Pt₇ZrGe₂ [I4/mmm] | ML-r2SCAN meta-GGA | bulk modulus: 213 GPa
WTc2As12 [C2/c] | ML-r2SCAN meta-GGA | bulk modulus: 123 GPa
CrV₃Nb₂Zr₃O₁₅ [C2/m] | ML-r2SCAN+U | bulk modulus: 196 GPa
Au₅WMg₄ [P4/mmm] | ML-r2SCAN meta-GGA | bulk modulus: 111 GPa
Rh₁₈Ir₄CoZn₄ [P6̄m2] | ML-r2SCAN meta-GGA | bulk modulus: 258 GPa
Hf6RuPb2 [P-62m] | ML-r2SCAN meta-GGA | bulk modulus: 121 GPa
InCoY₆ [Pm3̄] | ML-r2SCAN meta-GGA | bulk modulus: 49 GPa
Al₂Sc₅P [I4/mcm] | ML-r2SCAN meta-GGA | bulk modulus: 78 GPa
ScHfAg6 [Pmm2] | ML-r2SCAN meta-GGA | bulk modulus: 111 GPa
In₄Sc₂YBa [R3̄m] | ML-r2SCAN meta-GGA | bulk modulus: 50 GPa
AlInRh₂Co₂Hf₂ [Pm] | ML-r2SCAN meta-GGA | bulk modulus: 167 GPa
Mg3Y12Mn [P4/mmm] | ML-r2SCAN meta-GGA | bulk modulus: 41 GPa
Ga₂Fe₄SrBa [P6̄m2] | ML-r2SCAN meta-GGA | bulk modulus: 51 GPa
RbEuS2 [R-3m] | ML-r2SCAN+rVV10 | bulk modulus: 41 GPa
Pu5AuS4 [C2/m] | ML-r2SCAN+rVV10 | bulk modulus: 76 GPa
AuCuRh [I4mm] | ML-r2SCAN meta-GGA | bulk modulus: 181 GPa
BCr₂IrO₈ [Cmmm] | ML-r2SCAN+U | bulk modulus: 234 GPa
AgIn₁₁V₂Se₂S₁₈ [F4̄3m] | ML-r2SCAN meta-GGA | bulk modulus: 71 GPa
Sm3O3(PO4) [C2/m] | ML-r2SCAN meta-GGA | bulk modulus: 119 GPa
Pt₉Sc₂Pr₄Se₁₅ [I422] | ML-r2SCAN meta-GGA | bulk modulus: 93 GPa
HfZnSr₂S₅ [Cmc2₁] | ML-r2SCAN+rVV10 | bulk modulus: 50 GPa
ZnBeSi₂P₄ [I4̄] | ML-r2SCAN meta-GGA | bulk modulus: 96 GPa
Sn₂₂F₃₄N₂Ni₂O₂₀ [P1̄] | ML-r2SCAN+rVV10 | bulk modulus: 42 GPa
Ga₂Cr₃V₃O₂ [Pmm2] | ML-r2SCAN meta-GGA | bulk modulus: 115 GPa
Ag₅AsS₅ [C2/m] | ML-r2SCAN meta-GGA | bulk modulus: 63 GPa
INiPdPt [I-4m2] | ML-r2SCAN meta-GGA | bulk modulus: 52 GPa
U4Ge3 [R-3m] | ML-r2SCAN meta-GGA | bulk modulus: 75 GPa
Sn₂Co₂Y [P4/nmm] | ML-r2SCAN meta-GGA | bulk modulus: 95 GPa
GaIrZr [P6̄2m] | ML-r2SCAN meta-GGA | bulk modulus: 181 GPa
SiIrRh4In2 [P4/mmm] | ML-r2SCAN meta-GGA | bulk modulus: 215 GPa
PtAgGe [P6̄2m] | ML-r2SCAN meta-GGA | bulk modulus: 138 GPa
Co₇Li₆K₃O₁₆ [P2] | ML-r2SCAN+U | bulk modulus: 104 GPa